Neural-network predictions for materials that may not exist (not simulated directly)

ML-DFT (r2SCAN) run on vanadyl arsenate (Pnma, no. 62), (001) surface plane finished: adsorption energy of S by r2SCAN = 0.82 eV
ML-RPBE run on O4Y2Zn (Fd-3m, no. 227), (100) surface plane finished: adsorption energy of HCOO by RPBE = -0.51 eV